Estimates from a network trained on simulations for materials that may not exist:

## MgNbO2N (space group I4/mcm)
ML-r2SCAN meta-GGA results
shear modulus: 111 GPa

## RuLa (space group P2<sub>1</sub>3), (100) face
ML-RPBE results
RPBE adsorption energy of H: -0.61 eV

## Ti<sub>3</sub>Au<sub>5</sub> (space group P4/mmm), (001) face
ML-r2SCAN meta-GGA results
workfunction: 4.65 eV

## HfGe2 on AlSb(001)
ML-r2SCAN meta-GGA results
γ<sub>int</sub>: 0.66 J/m²